A fitted model's guesses for known or invented materials (not calculations).

According to ML-r2SCAN with HSE06's shift, amorphous Si75Y25 oxynitride with 94% N (remark: a learned potential made the glass; this method failed a lab check) has an estimated Tauc gap of 4.05 eV.

According to ML-r2SCAN with HSE06's shift, a-Si32.2Zr4.5Al4.5O15.3N43.4 (remark: a learned potential made the glass; this method failed a lab check) has an estimated Tauc gap of 3.66 eV.

According to ML-r2SCAN with HSE06's shift, a-(Zr0.68Te0.25Si0.07)O2 (remark: a learned potential made the glass; this method failed a lab check) has an estimated Tauc gap of 4.22 eV.

According to ML-r2SCAN with HSE06's shift, amorphous zirconium-arsenic-antimony-selenium (33 at.% Zr, 30 at.% As, 25 at.% Sb and 12 at.% Se) (remark: a learned potential made the glass; this method failed a lab check) has an estimated Tauc gap of 1.59 eV.

According to ML-r2SCAN with HSE06's shift, amorphous Ge24Ga27Te28Se21 (remark: a learned potential made the glass; this method failed a lab check) has an estimated Tauc gap of 0.88 eV.

At the ML-r2SCAN with HSE06's shift level, amorphous tin-tellurium-sulfur (33 at.% Sn, 17 at.% Te and 50 at.% S) (remark: a learned potential made the glass; this method failed a lab check) shows an estimated Tauc gap of 0.81 eV.

According to ML-r2SCAN with HSE06's shift, amorphous Cu58W21Ca21 oxynitride with 16% N (remark: a learned potential made the glass; this method failed a lab check) has an estimated Tauc gap of 3.35 eV.

According to ML-r2SCAN with HSE06's shift, amorphous germanium-antimony-tellurium-selenium (12 at.% Ge, 8 at.% Sb, 47 at.% Te and 33 at.% Se) (remark: a learned potential made the glass; this method failed a lab check) has an estimated Tauc gap of 0.86 eV.

At the ML-r2SCAN with HSE06's shift level, a-B-Al-P-Si-O (cation ratio B:Al:P:Si = 36:27:20:17) (remark: a learned potential made the glass; this method failed a lab check) shows an estimated Tauc gap of 7.43 eV.

According to ML-r2SCAN with HSE06's shift, amorphous germanium-tellurium-sulfur (7 at.% Ge, 39 at.% Te and 54 at.% S) (remark: a learned potential made the glass; this method failed a lab check) has an estimated Tauc gap of 0.89 eV.

According to ML-r2SCAN with HSE06's shift, amorphous Ba26Sb13Se61 (remark: a learned potential made the glass; this method failed a lab check) has an estimated Tauc gap of 1.93 eV.

At the ML-r2SCAN with HSE06's shift level, a-Lu-Mg-O (cation ratio Lu:Mg = 52:48) (remark: a learned potential made the glass; this method failed a lab check) shows an estimated Tauc gap of 4.74 eV.

At the ML-r2SCAN with HSE06's shift level, amorphous Ta-doped Y2O3 (8 cation % Ta) (remark: a learned potential made the glass; this method failed a lab check) shows an estimated Tauc gap of 5.13 eV.

At the ML-r2SCAN with HSE06's shift level, a-Si-Ti-Zn-O (cation ratio Si:Ti:Zn = 71:21:8) (remark: a learned potential made the glass; this method failed a lab check) shows an estimated Tauc gap of 4.80 eV.

According to ML-r2SCAN with HSE06's shift, amorphous silicon-arsenic-sulfur (49 at.% Si, 8 at.% As and 43 at.% S) (remark: a learned potential made the glass; this method failed a lab check) has an estimated Tauc gap of 2.21 eV.

According to ML-r2SCAN with HSE06's shift, amorphous Ge28Si39Te33 (remark: a learned potential made the glass; this method failed a lab check) has an estimated Tauc gap of 0.68 eV.

At the ML-r2SCAN with HSE06's shift level, amorphous Ti-doped La2O3 (13 cation % Ti) (remark: a learned potential made the glass; this method failed a lab check) shows an estimated Tauc gap of 4.69 eV.

According to ML-r2SCAN with HSE06's shift, amorphous Ni74Al20Ge6 oxide (remark: a learned potential made the glass; this method failed a lab check) has an estimated Tauc gap of 4.12 eV.

According to ML-r2SCAN with HSE06's shift, a-Al20.7Si10.4B8.8O50.5N9.6 (remark: a learned potential made the glass; this method failed a lab check) has an estimated Tauc gap of 5.75 eV.

According to ML-r2SCAN with HSE06's shift, amorphous Zr64Se36 oxide (remark: a learned potential made the glass; this method failed a lab check) has an estimated Tauc gap of 4.64 eV.

At the ML-r2SCAN with HSE06's shift level, amorphous As15Si6Se62S17 (remark: a learned potential made the glass; this method failed a lab check) shows an estimated Tauc gap of 1.67 eV.

According to ML-r2SCAN with HSE06's shift, amorphous germanium-sulfur-oxygen (65 at.% Ge, 15 at.% S and 20 at.% O) (remark: a learned potential made the glass; this method failed a lab check) has an estimated Tauc gap of 0.92 eV.

At the ML-r2SCAN with HSE06's shift level, a-Si-B-Te-O (cation ratio Si:B:Te = 47:45:8) (remark: a learned potential made the glass; this method failed a lab check) shows an estimated Tauc gap of 5.41 eV.

According to ML-r2SCAN with HSE06's shift, amorphous Cr86Zr14 oxide (remark: a learned potential made the glass; this method failed a lab check) has an estimated Tauc gap of 3.75 eV.